Surrogate-model predictions

crystal & symmetry & system & method & remark & result \\
\hline
C-type yttrium oxide & - & nearest-neighbor C(O)–Cd(Y) pair & ML-predicted HSE & - & complex binding energy (neutral pair from neutral constituents, positive if bound) 3.71 eV \\
alpha-beryllium oxide & - & nearest-neighbor Li(Be)–V(Be) pair & ML-predicted HSE & shallow levels aren't counted & E(2−/3−) - E_VBM 3.4 eV \\
theta-alumina & - & nearest-neighbor C(Al)–Cl(O) pair & ML-estimated HSE & shallow levels aren't counted & E(3+/2+) - E_VBM 0.05 eV \\
HfZrO4 & Pc & Sr migration by the interstitial mechanism, ordered ferroelectric, charge +2 & estimated r²SCAN & - & migration barrier 2.01 eV \\
monoclinic HfO2 & P21/c & Re on Hf's site next to W on Hf's site & estimated HSE & - & complex binding energy (Re(Hf)••• + W(Hf)•• → (Re(Hf)-W(Hf))•••••, positive if bound) -1.11 eV \\
h-boron nitride & - & nearest-neighbor Na(B)–Na(i) pair & ML-HSE & - & complex binding energy (Na(B)′ + Na(i)• → (Na(B)-Na(i))×, positive if bound) 2.61 eV \\
wurtzite aluminum nitride & - & nearest-neighbor Ga(Al)–Ta(Al) pair & estimated HSE & shallow levels aren't counted & E(+/0) - E_VBM 4.34 eV \\
GeO2 & P3121 & vanadium migration by the interstitial mechanism, α-quartz, charge 0 & ML-HSE & - & migration barrier 0.54 eV \\
diamond cubic Si & Fd-3m & Ag on Si's site next to In on Si's site & estimated HSE & - & complex binding energy (Ag(Si)• + In(Si)× → (Ag(Si)-In(Si))•, positive if bound) 1.41 eV \\
zinc blende aluminum arsenide & #216 & nearest-neighbor As(Al)–P(As) pair & ML-HSE & shallow levels aren't counted & E(2+/+) - E_VBM 0.48 eV \\
cubic Sc2O3 & Ia-3 & Ca on Sc's site next to interstitial H & ML-predicted HSE & - & complex binding energy (Ca(Sc)× + H(i)• → (Ca(Sc)-H(i))•, positive if bound) 0.21 eV \\
sinoite (disilicon dinitride oxide) & - & nearest-neighbor Ga(O)–Fe(i) pair & ML-HSE & - & complex binding energy (neutral pair from neutral constituents, positive if bound) 2.5 eV \\